Rough figures, taken from calculations and perturbed at random

| Compound | Symmetry | Case | Theory | Remark | Result |
|---|---|---|---|---|---|
| m-hafnium oxide | - | pair made of substitutional silicon on the hafnium site and substitutional tungsten on the hafnium site | approximate hybrid DFT (HSE06) | - | transition level ε(−/2−) measured from the VBM 4.46 eV |
| HfZrO4 | Pc | vacancy of Hf next to a vacancy of O, an ordered alloy | approximate hybrid DFT (HSE06) | the host may rearrange around v_Hf–v_O(+1); the host may rearrange around v_Hf–v_O(0) | transition level ε(+/0) measured from the VBM 2 eV |